According to ML-r2SCAN, AuBiTe$_{2}$ (R-3m) (at a temperature of 300 K) has a k$_{L}$ (no isotope scattering) of 1.52 W m⁻¹ K⁻¹.
According to ML-HSE06 + spin-orbit coupling, the In$_{0.25}$Ga$_{0.75}$P/In$_{0.1875}$Al$_{0.8125}$P heterojunction, strained to GaAs (001) (remark: this method failed a lab check) has a band offset VBM(In$_{0.25}$Ga$_{0.75}$P) − VBM(In$_{0.1875}$Al$_{0.8125}$P) of 0.44 eV.